Within ML-r²SCAN, Hf2P3 (space group Cmcm) is found to have a 633 nm reflectance of 45 %.

Within ML-r²SCAN, Au3Pd2Sn7Zn6Sr2 (space group R3m) is found to have a 633 nm reflectance of 59 %.

Within ML-r²SCAN, SrCu3Re3Si6Bi (space group C2/m) is found to have a 633 nm reflectance of 47 %.

CaYCr8Sn2 (space group P4/mmm) was studied in ML-r²SCAN, where its 633 nm reflectance equals 48 %.

Within ML-r²SCAN, intermetallic Ti3NbIn2 (space group P4/mmm) is found to have a 633 nm reflectance of 55 %.

Lu2ScSi3Ni2Pt (space group P63/mmc) was studied in ML-r²SCAN, where its 633 nm reflectance equals 50 %.

Within ML-r²SCAN, intermetallic Co5Pt4 (space group I4/mmm) is found to have a 633 nm reflectance of 69 %.

intermetallic Zr2Mg6In3 (space group R-3c) was studied in ML-r²SCAN, where its 633 nm reflectance equals 54 %.

Within ML-r²SCAN, intermetallic YIr2 (space group Fd-3m) is found to have a 633 nm reflectance of 67 %.

Within ML-r²SCAN, V6SnGeN2 (space group P-6) is found to have a 633 nm reflectance of 55 %.

Within ML-r²SCAN, Ru2InZn18La4Ca2 (space group P-3m1) is found to have a 633 nm reflectance of 64 %.

Within ML-r²SCAN, intermetallic Hf2Au3 (space group Fdd2) is found to have a 633 nm reflectance of 52 %.

Sr4Ag3Pd2 (space group C2/m) was studied in ML-r²SCAN, where its 633 nm reflectance equals 60 %.

Within ML-r²SCAN, intermetallic RhMg4Al5 (space group P4/mmm) is found to have a 633 nm reflectance of 75 %.

intermetallic BaIr3Al4 (space group P2/m) was studied in ML-r²SCAN, where its 633 nm reflectance equals 55 %.

Within ML-r²SCAN, intermetallic Sc3MgCs4 (space group R-3m) is found to have a 633 nm reflectance of 44 %.